Predictions of a model fitted to DFT for real and hypothetical materials.

[ML-r2SCAN shifted to the HSE06 gap] hafnium titanate in I41md, No. 109: optical anisotropy Δn (589 nm) = 0.123
[ML-r2SCAN shifted to the HSE06 gap] RbSr2OsO5 in Immm: optical anisotropy Δn (589 nm) = 0.49
[ML-r2SCAN shifted to the HSE06 gap + SOC] magnesium niobium chromium oxide (Mg3Nb2Cr2O11) in Pc, No. 7: optical anisotropy Δn (589 nm) = 0.069
[ML-r2SCAN shifted to the HSE06 gap] BeSnN2 in Pna21: optical anisotropy Δn (589 nm) = 0.082
[ML-r2SCAN+rVV10 shifted to the HSE06 gap] AgAl(IO3)4 in P-1, No. 2: optical anisotropy Δn (589 nm) = 0.161
[ML-r2SCAN+U shifted to the HSE06 gap] Mn(CrO4)Cl in C2/c, No. 15: optical anisotropy Δn (589 nm) = 0.58
[ML-r2SCAN+U shifted to the HSE06 gap] Li2TeO(P2O7) in C2/m, No. 12: optical anisotropy Δn (589 nm) = 0.102
[ML-r2SCAN+rVV10 shifted to the HSE06 gap] C2H4As8O2Rb2 in P21/c, No. 14: optical anisotropy Δn (589 nm) = 0.49
[ML-r2SCAN shifted to the HSE06 gap] LiSnO2(NO3)3 in P212121: optical anisotropy Δn (589 nm) = 0.083
[ML-r2SCAN shifted to the HSE06 gap] gold rhodium selenide (AuRhSe2) in R-3m, No. 166: optical anisotropy Δn (589 nm) = 0.44
[ML-r2SCAN+rVV10 shifted to the HSE06 gap] HfMnCuSnTe6 in P3: optical anisotropy Δn (589 nm) = 0.42
[ML-r2SCAN+rVV10 shifted to the HSE06 gap] potassium lithium manganese selenide (KLiMnSe2) in I-4m2, No. 119: optical anisotropy Δn (589 nm) = 0.091